Values estimated by a neural network for possibly hypothetical materials

crystal, symmetry, theory, cell volume per atom [Å³ per atom]
orthorhombic WOsBe, "Ima2, #46", ML-r2SCAN meta-GGA, 12.3
triclinic C13H18N2O6, "P-1, #2", ML-r2SCAN+rVV10, 8.56
FrRbGa4Ag2Br16, Pca21, ML-r2SCAN+U+rVV10, 32.5
C22H15Cl2O6V, P1, ML-r2SCAN+rVV10, 11.0
monoclinic Y3NiPt2, "P21/m, #11", ML-r2SCAN meta-GGA, 21.4
tetragonal LuFe4As2, "P42/mnm, #136", ML-r2SCAN meta-GGA, 14.9
cubic SrMgZn3Se5, "P213, #198", ML-r2SCAN+rVV10, 24.4
trigonal K3AgCr2O8, "P-3m1, #164", ML-r2SCAN meta-GGA, 15.6
trigonal MoVRhB, "P-3m1, #164", ML-r2SCAN meta-GGA, 12.3
rhombohedral Ce3N3IF2, "R-3m, #166", ML-r2SCAN+rVV10, 17.3
tetragonal LiFeTiO4, "P4122, #91", ML-r2SCAN meta-GGA, 10.4
hexagonal ordered Hf2Si0.5Ge0.5C, "P-6m2, #187", ML-r2SCAN meta-GGA, 15.6
triclinic Si6Ni21Ge5As2, "P-1, #2", ML-r2SCAN meta-GGA, 12.1
monoclinic CdAlPS, "Pm, #6", ML-r2SCAN meta-GGA, 22.7
orthorhombic Sb2FeAs4O12, "Pnma, #62", ML-HSE06 hybrid DFT, 15.9
Be3Sb2As4, P21/m, ML-r2SCAN+rVV10, 21.1